Surrogate-model predictions

Formula  Theory  Remark  Result
Pnnm NiSb2(101) on P63/mmc La(0001)  ML-r²SCAN+rVV10  -  work per unit area to separate the interface into two free surfaces 2.5 J m-2
MgTa2O6(100)/BaSe(100) interface  ML-r²SCAN+rVV10  -  work per unit area to separate the interface into two free surfaces 0.7 J m-2
CaMoO4(001)/MgCN2(01-12) interface  ML-r²SCAN+rVV10  -  work per unit area to separate the interface into two free surfaces 0.6 J m-2
CuAl(10-1)/Hf2Si(101) interface  ML-r²SCAN+rVV10  -  work per unit area to separate the interface into two free surfaces 3.4 J m-2
Nb5Si3(100)/TiSi2(010) (Cmcm) interface  ML-r²SCAN+rVV10  -  work per unit area to separate the interface into two free surfaces 4.6 J m-2
Zr2Se(100)/Mo(100) interface  ML-r²SCAN+rVV10  -  work per unit area to separate the interface into two free surfaces 3.1 J m-2
R-3c InF3(10-14) on Fm-3m Cs2ZrCl6(110)  ML-r²SCAN+rVV10  -  work per unit area to separate the interface into two free surfaces 0.6 J m-2
Mo2GaC(10-12)/GaS(0001) interface  ML-r²SCAN+rVV10  this method failed a lab check: work of separation  work per unit area to separate the interface into two free surfaces 0.7 J m-2
Im-3m Ta(110) on P42/mnm MnF2(110)  ML-r²SCAN+rVV10  this method failed a lab check: work of separation  work per unit area to separate the interface into two free surfaces 2 J m-2
Fm-3m Co2MnSi(111) on P4/mbm Nb3B2(100)  ML-r²SCAN+rVV10  -  work per unit area to separate the interface into two free surfaces 4.9 J m-2
P6/mmm ZrB2(11-20) on P-3m1 SrMg2N2(10-11)  ML-r²SCAN+rVV10  this method failed a lab check: work of separation  work per unit area to separate the interface into two free surfaces 1.9 J m-2
NiSb(10-11)/cubic CdS(110) interface  ML-r²SCAN+rVV10  this method failed a lab check: work of separation  work per unit area to separate the interface into two free surfaces 1.1 J m-2
cubic TaN(100)/ThOTe(001) interface  ML-r²SCAN+rVV10  this method failed a lab check: work of separation  work per unit area to separate the interface into two free surfaces 0.8 J m-2
P-3m1 Ta2C(0001) on Fm-3m HfC(100)  ML-r²SCAN+rVV10  -  work per unit area to separate the interface into two free surfaces 3.6 J m-2
Ni2B(101)/NaI(100) interface  ML-r²SCAN+rVV10  this method failed a lab check: work of separation  work per unit area to separate the interface into two free surfaces 0.7 J m-2
Nb3Si2(100)/Pt2Ge3(201) interface  ML-r²SCAN+rVV10  -  work per unit area to separate the interface into two free surfaces 3.3 J m-2
LaPd3(100)/InTe(110) interface  ML-r²SCAN+rVV10  -  work per unit area to separate the interface into two free surfaces 2.2 J m-2
As2Se3(010)/Cu2CdSiTe4(110) interface  ML-r²SCAN+rVV10  -  work per unit area to separate the interface into two free surfaces 0.4 J m-2
R-3c Ga2O3(0001) on P-3m1 Ba5Ta4O15(0001)  ML-r²SCAN+rVV10  -  work per unit area to separate the interface into two free surfaces 1.3 J m-2
Fm-3m NaCl(100) on R-3m Sr3P2O8(0001)  ML-r²SCAN+rVV10  -  work per unit area to separate the interface into two free surfaces 0.4 J m-2
NiAl(110)/Ba2ZnAs2(110) interface  ML-r²SCAN+rVV10  this method failed a lab check: work of separation  work per unit area to separate the interface into two free surfaces 0.8 J m-2
P3121 IrGe4(10-10) on Fm-3m Cu(100)  ML-r²SCAN+rVV10  -  work per unit area to separate the interface into two free surfaces 2.4 J m-2
Ru2Si(010)/BaF2(110) interface  ML-r²SCAN+rVV10  this method failed a lab check: work of separation  work per unit area to separate the interface into two free surfaces 0.6 J m-2
AgMg(110) deposited on Al-terminated Nb2AlC(0001)  ML-r²SCAN+rVV10  this method has passed no lab check, and failed one on pairs that react  reversible work per unit area to separate the interface into two free surfaces 2.4 J m-2
Gd3BiO3(001)/CdCl2(0001) interface  ML-r²SCAN+rVV10  -  work per unit area to separate the interface into two free surfaces 0.5 J m-2
TiTc(111)/WSi2(110) interface  ML-r²SCAN+rVV10  -  work per unit area to separate the interface into two free surfaces 5.1 J m-2
Al(001) deposited on LaInO3(100)  ML-r²SCAN+rVV10  this method failed a lab check: a work of adhesion's change between two substrates  reversible work per unit area to separate the interface into two free surfaces 1.9 J m-2
PdP2O6(010)/NdOCl(001) interface  ML-r²SCAN+rVV10  -  work per unit area to separate the interface into two free surfaces 0.5 J m-2
TaB2(10-11)/Ni3P(100) interface  ML-r²SCAN+rVV10  -  work per unit area to separate the interface into two free surfaces 3.3 J m-2
Fm-3m Mg2Sn(111) on P-3m1 Tm2O2S(0001)  ML-r²SCAN+rVV10  -  work per unit area to separate the interface into two free surfaces 1 J m-2
Cmcm AgCuS(010) on P4/nmm PrOBr(001)  ML-r²SCAN+rVV10  -  work per unit area to separate the interface into two free surfaces 0.4 J m-2
Fm-3m PtIn2(111) on P-3m1 La2O2Se(0001)  ML-r²SCAN+rVV10  this method failed a lab check: work of separation  work per unit area to separate the interface into two free surfaces 0.7 J m-2